ML-r2SCAN+rVV10 and r2SCAN predicts that MgCdAsI in Pmma has an averaged LO-phonon energy E_LO of 17.1 meV.
ML-r²SCAN predicts that HfCO4 in I41/a has an averaged LO-phonon energy E_LO of 70.7 meV.
ML-r2SCAN+rVV10 and r2SCAN predicts that TlAgS in Cmcm has an averaged LO-phonon energy E_LO of 17.7 meV.
ML-r²SCAN gives SrLa4Lu4TiO15 in Cmmm an averaged LO-phonon energy E_LO of 62.0 meV.
ML-r²SCAN gives BaSrH3I in P3m1 an averaged LO-phonon energy E_LO of 70.1 meV.
ML-r²SCAN predicts that Pu3Ti3Pb2O16 in R-3 has an averaged LO-phonon energy E_LO of 59.6 meV.
ML-r²SCAN gives Fr3TiBiWO8 in P-1 an averaged LO-phonon energy E_LO of 37.1 meV.
ML-r2SCAN+rVV10 and r2SCAN gives LuAl4Ga3Ag8Se16 in C2/m an averaged LO-phonon energy E_LO of 23.8 meV.
ML-r²SCAN gives CaGe2P2 in P42mc an averaged LO-phonon energy E_LO of 25.1 meV.
ML-r²SCAN gives CuMnIrO6 in C2/c an averaged LO-phonon energy E_LO of 58.4 meV.
ML-r²SCAN gives Ca4Hg3H14 in P-62m an averaged LO-phonon energy E_LO of 63.9 meV.
ML-r²SCAN predicts that Na2GaAlTe2O2 in C2 has an averaged LO-phonon energy E_LO of 34.1 meV.